Machine-learning estimates, not calculations

According to ML-estimated r2SCAN+rVV10, Tc (10-11) [P63/mmc] covered by TiSi (110) [Pnma] has a work of interfacial separation of 4.43 J/m².
At the ML-estimated r2SCAN+rVV10 level, Gd2BiO2 (103) [I4/mmm] covered by Ta3B2 (110) [P4/mbm] shows a work of interfacial separation of 2.69 J/m².
According to ML-estimated r2SCAN+rVV10, P6/mmm YSi2(11-20) on P6/mmm HfB2(0001) has a work of interfacial separation of 3.47 J/m².
At the ML-estimated r2SCAN+rVV10 level, YMg (110) [Pm-3m] covered by Tm (0001) [P63/mmc] shows a work of interfacial separation of 2.16 J/m².
At the ML-estimated r2SCAN+rVV10 level, MgO (100) [Fm-3m] covered by AlNbO4 (20-1) [C2/m] shows a work of interfacial separation of 0.57 J/m².
According to ML-estimated r2SCAN+rVV10, HgCdO2 (100) [C2/m] covered by Pd2Ge (10-10) [P-62m] (remark: this method failed a lab check: work of separation) has a work of interfacial separation of 1.83 J/m².
At the ML-estimated r2SCAN+rVV10 level, Al (100) [Fm-3m] covered by Fe (110) [Im-3m] shows a work of interfacial separation of 3.91 J/m².
According to ML-estimated r2SCAN+rVV10, LiO (0001) [P63/mmc] covered by Rb2S (110) [Fm-3m] has a work of interfacial separation of 1.03 J/m².
According to ML-estimated r2SCAN+rVV10, Pm-3m CoGa(110) on P63/mmc Mg(0001) has a work of interfacial separation of 2.04 J/m².
At the ML-estimated r2SCAN+rVV10 level, Ir2Si (100) [Pnma] covered by TiSi2 (111) [Fddd] shows a work of interfacial separation of 4.5 J/m².
At the ML-estimated r2SCAN+rVV10 level, TiAl3 (101) [I4/mmm] covered by NbSb2 (001) [C2/m] shows a work of interfacial separation of 2.9 J/m².
According to ML-estimated r2SCAN+rVV10, WC (11-20) [P-6m2] covered by TiSi2 (111) [Fddd] has a work of interfacial separation of 3.48 J/m².
At the ML-estimated r2SCAN+rVV10 level, NaCl (110) [Fm-3m] covered by MoSe2 (0001) [P63/mmc] shows a work of interfacial separation of 0.24 J/m².
According to ML-estimated r2SCAN+rVV10, Co2MnGe (100) [Fm-3m] covered by Ti3Al (10-10) [P63/mmc] has a work of interfacial separation of 4.98 J/m².
At the ML-estimated r2SCAN+rVV10 level, K2SO4 (100) [Pnma] covered by GaN (11-20) [P63mc] shows a work of interfacial separation of 0.58 J/m².
At the ML-estimated r2SCAN+rVV10 level, Pnma TiB(001) on Pm-3m Ti3InN(100) shows a work of interfacial separation of 6.18 J/m².
At the ML-estimated r2SCAN+rVV10 level, MoTe2 (0001) [P63/mmc] covered by MgV2O6 (001) [C2/m] shows a work of interfacial separation of 0.26 J/m².
At the ML-estimated r2SCAN+rVV10 level, BeO (10-10) [P63mc] covered by ErMg (111) [Pm-3m] (remark: this method failed a lab check: work of separation) shows a work of interfacial separation of 1.61 J/m².
According to ML-estimated r2SCAN+rVV10, Bi2SiO5 (110) [Cmc21] covered by MgSe (100) [Fm-3m] has a work of interfacial separation of 0.4 J/m².
According to ML-estimated r2SCAN+rVV10, Pd2Si (11-21) [P-62m] covered by Na (100) [Im-3m] has a work of interfacial separation of 1.44 J/m².
According to ML-estimated r2SCAN+rVV10, PtSn2 (111) [Fm-3m] covered by Hf3Si2 (111) [P4/mbm] has a work of interfacial separation of 2.4 J/m².
At the ML-estimated r2SCAN+rVV10 level, Pm-3n Nb3Au(100) on Fd-3m La2Sn2O7(100) (remark: this method failed a lab check: work of separation) shows a work of interfacial separation of 3.57 J/m².
According to ML-estimated r2SCAN+rVV10, Im-3m Na(100) on Fd-3m Fe3O4(111) has a work of interfacial separation of 1.6 J/m².
According to ML-estimated r2SCAN+rVV10, LaCd (100) [Pm-3m] covered by HfGe2 (010) [Cmcm] has a work of interfacial separation of 3.13 J/m².